Estimates for ideal, clean interfaces

ScSi(010)/RuB$_2$(001) / ML-r2SCAN+rVV10 / work of separation (WoS) 3.6 J/m²
Fm-3m Ar(111) on R-3c AlF3(0001) / ML-r2SCAN+rVV10 / work of separation (WoS) 0.2 J/m²
Fm-3m Cu(100) on C2/m Hf2Te(100) / ML-r2SCAN+rVV10 / work of separation (WoS) 2.3 J/m²
Mg(10$\bar{1}$0)/Na(110) / ML-r2SCAN+rVV10 / work of separation (WoS) 0.8 J/m²
Ba$_2$MgWO$_6$(110)/RbMnF$_3$(100) / ML-r2SCAN+rVV10 / work of separation (WoS) 1 J/m²
ZrGe(010)/PrCd(100) / ML-r2SCAN+rVV10 / work of separation (WoS) 2.3 J/m²
YCu$_5$(11$\bar{2}$1)/PtO$_2$(100) / ML-r2SCAN+rVV10 (remark: this method failed a lab check: work of separation) / work of separation (WoS) 4.2 J/m²
TbZn(100)/Y$_2$Ge$_2$O$_7$(001) / ML-r2SCAN+rVV10 (remark: this method failed a lab check: work of separation) / work of separation (WoS) 2.2 J/m²
Nd$_2$O$_2$S(0001)/K$_2$PtS$_2$(011) / ML-r2SCAN+rVV10 / work of separation (WoS) 0.5 J/m²
LuIr$_2$(100)/Fe$_4$N(100) / ML-r2SCAN+rVV10 / work of separation (WoS) 5.1 J/m²
NiSi(011)/TaGe$_2$(10$\bar{1}$0) / ML-r2SCAN+rVV10 / work of separation (WoS) 3.4 J/m²
Ni$_3$C(10$\bar{1}$4)/PdSb$_2$(100) / ML-r2SCAN+rVV10 / work of separation (WoS) 2.8 J/m²
C2/m As2Te3(100) on Fm-3m CaS(100) / ML-r2SCAN+rVV10 / work of separation (WoS) 0.3 J/m²
P-6m2 LiPd(10-10) on P6/mmm CoSn(10-10) / ML-r2SCAN+rVV10 / work of separation (WoS) 2.9 J/m²
hexagonal yttrium disilicide (11-20) on a cubic potassium hexachloroplatinate (111) substrate / ML-r2SCAN+rVV10 (remark: this method failed a lab check: work of separation) / work of separation (WoS) 0.7 J/m²
Sr$_2$NI(10$\bar{1}$4)/RbLaSe$_2$(0001) / ML-r2SCAN+rVV10 / work of separation (WoS) 0.2 J/m²
TiN(001) on Co-terminated CoSi(111) / ML-r2SCAN+rVV10 (remark: this method has passed no lab check, and failed one on pairs that react) / interfacial cleavage energy 1.9 J/m²
Ir(100)/Bi$_2$O$_3$(010) / ML-r2SCAN+rVV10 (remark: this method failed a lab check: work of separation) / work of separation (WoS) 1.3 J/m²
I4/mmm ZrAl3(001) on P63/mmc Hf(10-11) / ML-r2SCAN+rVV10 / work of separation (WoS) 3.8 J/m²
C2/m Ni3Sn4(100) on I41md NbAs(101) / ML-r2SCAN+rVV10 / work of separation (WoS) 2.4 J/m²
ZrSi$_2$(010)/cubic CsPbBr$_3$(100) / ML-r2SCAN+rVV10 (remark: this method failed a lab check: work of separation) / work of separation (WoS) 1.4 J/m²
LaBO$_3$(011)/NdBO$_3$(011) / ML-r2SCAN+rVV10 / work of separation (WoS) 2.2 J/m²
Fm-3m NbC(100) on Fm-3m Mg2Sn(110) / ML-r2SCAN+rVV10 (remark: this method failed a lab check: work of separation) / work of separation (WoS) 1.1 J/m²
TiRe(111)/LiGa(100) / ML-r2SCAN+rVV10 / work of separation (WoS) 3.5 J/m²